Learned estimates of DFT results (not first-principles results)

We ran ML-DFT-r2SCAN on Ca2Cu3Ga4 (Fmmm) and found that its maximum plasma energy ħω_p is 5.55 eV. When Ag2AuPS4 (Pmn21) is calculated with ML-r²SCAN+rVV10, the electron effective mass along [001] is 0.284 m_e. We ran ML-DFT-r2SCAN on Al2Co3Cr4Ni3 (C2/m) and found that its magnetic moment is 0.001 μ_B/atom. When Be2HgMoRe2Ti6 (Pc) is calculated with ML-DFT-r2SCAN, the R at λ = 633 nm is 55.4 %.